cubic Li<sub>6</sub>CaBr<sub>8</sub> in Fm-3m, cubic was studied in ML-r2SCAN, where its estimated band gap equals 5.65 eV.

Within ML-TASK, rhombohedral Cd<sub>4</sub>Se<sub>3</sub>S in R3m, rhombohedral is found to have an estimated band gap of 2.04 eV.

Within ML-r2SCAN+rVV10, tetragonal Y<sub>2</sub>PtSe<sub>4</sub> in P4/mmm, tetragonal is found to have an estimated band gap of 0.00 eV.

Within ML-r2SCAN, tetragonal Rh<sub>5</sub>Ir<sub>4</sub>Cu in P4/mmm, tetragonal is found to have an estimated band gap of 0.00 eV.

monoclinic Ba<sub>2</sub>Pt<sub>5</sub>Si<sub>4</sub> in C2/m, monoclinic was studied in ML-r2SCAN, where its estimated band gap equals 0.00 eV.

rhombohedral Lu<sub>6</sub>TcO<sub>12</sub> in R-3, rhombohedral was studied in ML-rev-vdW-DF2, where its estimated band gap equals 0.00 eV.

Within ML-r2SCAN+U, trigonal nickel niobate (NiNb<sub>2</sub>O<sub>6</sub>) in P321, trigonal is found to have an estimated band gap of 2.93 eV.

Na2PdSnSe4 in I4/mcm was studied in ML-r2SCAN, where its estimated band gap equals 1.09 eV.